amorphous SiO2/HfO2 gate stack with 75% Ti–25% Pb oxide dipole layer by ML-r²SCAN (remark: a learned potential made the glass; this method failed a lab check; the HfO2 is largely crystalline) → Vth shift -0.296 V
crystalline Cr3Pt/amorphous HfSiO4 gate stack, with 7 O/nm² at the interface by ML-r²SCAN (remark: a learned potential made the glass; this method failed a lab check) → effective work function 5.41 eV
PbO/Al2O3-doped HfO2 glass (16.2 mol% PbO and 8.1 mol% Al2O3) by ML-r2SCAN+rVV10 (remark: a learned potential made the glass) → Young's modulus 118 GPa
GaSnTaO6 in P21/c, #14, (012) slab by ML-r²SCAN → surface formation energy 1.31 J m-2
SrTa2(SeO3)4 in P2/m, #10 by ML-r²SCAN → low-frequency dielectric constant 15.3
Mo6Hg in P4/nmm, #129 by ML-r²SCAN → plasma frequency 4.34 eV
La2Zn6IrRuO5 in P4/nmm, #129 by ML-r2SCAN+rVV10 → B0 138 GPa
Al2Se3 (2L) by ML-r2SCAN+rVV10 (remark: this method failed a lab check) → interfacial work of separation 0.248 J m-2
Ti2Rh5Sn in Pbam, #55, point defect V_{Sn} (q = 0), Sn-rich conditions by ML-r2SCAN+rVV10 → defect formation energy 3.50 eV
Ca2Ge9PdO24 in P2/c, #13 by ML-r²SCAN → heat of formation -1.80 eV atom⁻¹
SnThBr6 (2L) by ML-r2SCAN+rVV10 (remark: this method failed a lab check) → interfacial work of separation 0.279 J m-2
Hf (hafnium metal) in P63/mmc, #194, Nb as a dilute alloying solute by ML-r²SCAN → impurity solution energy relative to its pure element 0.64 eV